BaAg2O2 in I41/amd, N on O's site / ML-r2SCAN with HSE06 band edges (remark: further charges may be stable) / transition level ε(0/−) measured from the VBM 1.51 eV
amorphous Sn69Si21Zn8In2 oxide / ML-r2SCAN+rVV10 (remark: a learned potential made the glass) / formation energy per atom -1.96 eV/atom
hexagonal tungsten bronze-type aluminum trifluoride, hydrogen interstitial ($\mathrm{H_{i}}$), growth conditions most conducive to defect formation / ML-r2SCAN with HSE06 band edges (remark: further charges may be stable) / defect formation energy at mid-gap 1.88 eV
amorphous SiO$_2$/HfO$_2$ stack with an oxide layer whose cations are 75% lanthanum and 25% thallium / ML-r²SCAN (remark: a learned potential made the glass; this method failed a lab check; the HfO2 is largely crystalline) / ΔVt -0.785 V
Al$_2$Mg$_4$Te$_7$ in C2 / ML-r²SCAN (remark: without LO-TO splitting) / top zone-centre optical mode 336 cm⁻¹
TmNiGe2 in Cmcm / ML-r2SCAN+rVV10 / shear modulus μ 43.7 GPa
Rb$_3$Se$_2$F in P6$_3$/m / ML-HSE / predicted VBM–CBM gap 2.28 eV
CsCu4Sb3 in P4/mmm / ML-HSE / predicted VBM–CBM gap 0.00 eV
GaTi/a-Al$_2$O$_3$ interface, with 7 O/nm² at the interface / ML-r²SCAN (remark: a learned potential made the glass; this method failed a lab check) / effective work function 4.49 eV
ZnPdPr in P-62m / ML-r²SCAN (remark: 4f levels left out) / predicted VBM–CBM gap 0.00 eV
amorphous Si85Y15 oxynitride with 66% N / ML-r2SCAN+rVV10 (remark: a learned potential made the glass) / formation energy per atom -1.79 eV/atom
Sm2Mo3O12 in C2/c / ML-r2SCAN+U / E$_f$ -2.65 eV/atom